ScZr3Zn8 (space group P4/mbm) was studied in ML-DFT (r2SCAN), where its ε2^inter(3 eV) equals 11. Within ML-DFT (r2SCAN), MnSc2Mg (space group P4mm) is found to have an ε2^inter(3 eV) of 10. Within ML-DFT (r2SCAN), BaLaAg5Pt5 (space group Pmmm) is found to have an ε2^inter(3 eV) of 11. Within ML-DFT (r2SCAN), Li4Sn3 (space group Pnma) is found to have an ε2^inter(3 eV) of 17. Within ML-DFT (r2SCAN), TiAl2Zn (space group Pmmn) is found to have an ε2^inter(3 eV) of 17. Within ML-DFT (r2SCAN), La2ScPt3Al4 (space group P-4m2) is found to have an ε2^inter(3 eV) of 8. La5Bi4As (space group I4/mmm) was studied in ML-r2SCAN+rVV10, where its ε2^inter(3 eV) equals 12. La3In2Ag (space group Cmmm) was studied in ML-DFT (r2SCAN), where its ε2^inter(3 eV) equals 9. Within ML-DFT (r2SCAN), Rh5CuAl6 (space group Immm) is found to have an ε2^inter(3 eV) of 8. Within ML-r2SCAN+rVV10, La3CSb (space group P6_3/mmc) is found to have an ε2^inter(3 eV) of 12. Within ML-DFT (r2SCAN), Ba3Mg4Au4 (space group Immm) is found to have an ε2^inter(3 eV) of 5.8. Within ML-DFT (r2SCAN), La4Zn2Cu5 (space group P2/m) is found to have an ε2^inter(3 eV) of 9. Within ML-DFT (r2SCAN), NiPt2Zn3 (space group P4/mmm) is found to have an ε2^inter(3 eV) of 10. Within ML-DFT (r2SCAN), LiCa15Ag6Ge6Au7 (space group Cmce) is found to have an ε2^inter(3 eV) of 7.8. SrReGa9 (space group P6_3/mmc) was studied in ML-DFT (r2SCAN), where its ε2^inter(3 eV) equals 23. NiAsTe (space group P2_13) was studied in ML-DFT (r2SCAN), where its ε2^inter(3 eV) equals 20.